Rough figures, taken from calculations and perturbed at random

{"formula": "monoclinic HfO2", "case": "Al on Hf's site next to interstitial H", "xc": "approximate HSE06", "ε(0/-2) referenced to the valence band edge [eV]": 4.66}